Calculated results with some random noise added

When Ca on La's site next to Mg on Al's site in rhombohedral LaAlO3 is calculated with approximate HSE06 (remark: the host may rearrange around Ca_La–Mg_Al(+2); the host may rearrange around Ca_La–Mg_Al(+1)), the +2/+1 level relative to the VBM is 0.05 eV.
When a vacant oxygen site beside an oxygen vacancy in alpha-quartz SiO2 in P3221 is calculated with approximate HSE06 (remark: v_O–v_O(+4) may not be converged; v_O–v_O(+2) may not be converged), the ε(+4/+2) referenced to the valence band edge is 2.04 eV.
When the Zn_Si-F_i pair in Si-I is calculated with approximate HSE06, the binding energy with pair and constituents neutral is 1.77 eV.
We ran approximate r2SCAN on the 0 state of interstitial Sn atoms in BAs in F-43m (zinc-blende) and found that its migration barrier (in all three dimensions) is 2.86 eV.
We ran approximate HSE06 on In on Hf's site next to La on Hf's site in monoclinic HfO2 (remark: the host may rearrange around In_Hf–La_Hf(+1); a lower state of In_Hf–La_Hf(+1) may be missing; the host may rearrange around In_Hf(+1)) and found that its binding energy of the pair in charge state +1 is 1.02 eV.
We ran approximate HSE06 on an empty O lattice site as a nearest neighbour of the H interstitial in crystalline InGaZnO4, with Ga and Zn ordered in rows (remark: v_O–H_i(+3) may not be converged) and found that its transition level above valence band (+3/+1) is 1.53 eV.
We ran approximate HSE06 on a vacant N site and Zn substituting for Al on neighbouring sites in wurtzite AlN and found that its energy gain upon Zn_Al(0) + v_N(+2) → Zn_Al–v_N(+2) is 2.67 eV.
When the F_O-Zr_La pair in hexagonal La2O3 is calculated with approximate HSE06, the energy lowering upon pairing, F_O(+1) + Zr_La(+1) → F_O–Zr_La(+2) is 0.23 eV.